Surrogate-model predictions for real and hypothetical materials (not calculations):

[ML-r²SCAN with hybrid band edges] film of a-Zr0.7Si0.3O1.45N0.36 on WS2 monolayer (remark: a learned potential made the glass; this method failed a lab check): electron tunneling barrier = 1.32 eV
[ML-r²SCAN] Zr2Ta3Pt2Ge2(10-13) [P6/mmm]: vacuum work function = 4.06 eV
[ML-HSE] La6WSn2S14 [P3]: predicted band gap E_g = 0.93 eV
[an ML model of a dielectric-dependent hybrid + spin-orbit coupling] BaSnO3/LaAlO3 heterostructure on PbZr0.75Sn0.25O3(001) (remark: this method failed a lab check): barrier height for holes going from BaSnO3 to LaAlO3 = -0.65 eV
[ML-r²SCAN] crystalline TaTiC2 deposited on a-HfSiO4, with 7 O/nm² at the interface (remark: a learned potential made the glass; this method failed a lab check): effective gate work function φ_m,eff = 4.16 eV
[ML-r²SCAN with HSE06 band edges] interface between WSi2 and 6H-SiC (000-1) (remark: this method failed a lab check): E_c − E_F at the interface = 1.29 eV
[ML-r²SCAN+U, with HSE06's ε∞] ZnGa2SiO6 [P1]: static dielectric constant = 10.6
[ML-r²SCAN] C5H9N9 [P21/m]: shear modulus = 6.5 GPa
[ML-r²SCAN] interface between PtGe and BAs (001): interfacial energy γ = 0.65 J m⁻²
[ML-HSE06 + spin-orbit coupling] In0.4375Ga0.5625P/AlAs0.5625P0.4375 heterostructure on GaAs(001) (remark: this method failed a lab check): barrier height for holes going from In0.4375Ga0.5625P to AlAs0.5625P0.4375 = 0.24 eV
[ML-r²SCAN+U] ScIn2VO6 [R3]: predicted band gap E_g = 1.29 eV
[ML-r²SCAN] BaSr2LaRh [P4/mmm]: predicted band gap E_g = 0.00 eV
[ML-r²SCAN+rVV10 with HSE06 band edges] ScTaO4 (010) grown on Co3O4 (110): barrier height for holes going from ScTaO4 to Co3O4 = -1.44 eV
[ML-HSE] BaCaSn3S4O4 [P1] (remark: without LO-TO splitting): top zone-centre optical mode = 717 cm-1
[ML-r²SCAN] crystalline Hf3MoC4 deposited on a-ZrO2 (remark: a learned potential made the glass; this method failed a lab check): effective gate work function φ_m,eff = 4.01 eV
[ML-r²SCAN+rVV10] La5BS8 [I-4]: average electron effective mass = 1.13 m_0
[ML-r²SCAN] interface between Zr2Rh and 3C-SiC (001): interfacial energy γ = 1.15 J m⁻²
[ML-HSE] YRu2CoC [P4/mmm]: predicted band gap E_g = 0.00 eV
[ML-HSE06 + spin-orbit coupling] AlAs0.25P0.75/GaAs0.4375Sb0.5625 heterostructure on ZnTe(001) (remark: this method failed a lab check): barrier height for electrons going from AlAs0.25P0.75 to GaAs0.4375Sb0.5625 = 0.08 eV
[ML-r²SCAN] Ba2CaRuSb3 [Cmce] (remark: without LO-TO splitting): top zone-centre optical mode = 233 cm-1
[ML-r²SCAN] Cs4Hf3O7(O2) [P4/mbm]: static dielectric constant = 13.1
[ML-r²SCAN+rVV10 with HSE06 band edges] Tl (0001) on TiO2-terminated BaTiO3 (001): E_c − E_F at the interface = -0.03 eV
[ML-r²SCAN] Cs2HfW3O12 [R-3m], neutral tungsten monovacancy (V_W), W-rich regime: E_form = 13.97 eV
[ML-r²SCAN] Sr6La3Tl2ZnSnPd17(102) [P4mm]: surface formation energy = 0.87 J m⁻²